Surrogate-model predictions (not first-principles results).

crystal & symmetry & method & remark & highest zone-center phonon frequency [cm⁻¹] \\
\hline
ordered Cd$_{0.2}$Zn$_{0.8}$S & P3m1 & ML-r²SCAN & without LO-TO splitting & 365 \\
FeBiO$_3$ & Pnma & ML-r²SCAN & without LO-TO splitting & 601 \\
Li2AlF5 & P212121 & ML-r²SCAN0 & without LO-TO splitting & 736 \\
HgZnSn2P4 & I-4 & ML-r²SCANh & without LO-TO splitting & 360 \\
La$_2$Y$_4$CrO$_{12}$ & P$\bar{1}$ & ML-r²SCAN & without LO-TO splitting & 768 \\
KTiNbO$_5$ & Pnma & ML-r²SCAN & without LO-TO splitting & 971 \\
LiYGe$_2$BiSe$_4$S$_2$ & P$\bar{1}$ & ML-r²SCANh & without LO-TO splitting & 370 \\
HoAlO$_3$ perovskite & - & ML-PBE0 & without LO-TO splitting & 740 \\
SrLaAgHgSb$_2$O$_7$ & C2/c & ML-r²SCAN & without LO-TO splitting & 713 \\
MgSnTeO$_6$ & P$\bar{3}$1c & ML-r²SCAN+U & without LO-TO splitting & 720 \\
ZnLa2O4 & Fd-3m & ML-r²SCAN & without LO-TO splitting & 549 \\
ordered ZnSe$_{0.75}$S$_{0.25}$ & Pmn2$_1$ & ML-r²SCANh & without LO-TO splitting & 304 \\
Sr2SiSe2Te2 & Ama2 & ML-r²SCAN+rVV10 & without LO-TO splitting & 401 \\
LiYZnWN$_4$ & P6$_4$22 & ML-r²SCAN & without LO-TO splitting & 923 \\
Sr$_{13}$Mn$_7$Cr$_{14}$Bi$_6$S$_{28}$O$_4$ & P3m1 & ML-r²SCAN+U & without LO-TO splitting & 569 \\
Cs$_2$Co$_2$O$_5$ & Cmcm & ML-r²SCAN & without LO-TO splitting & 799 \\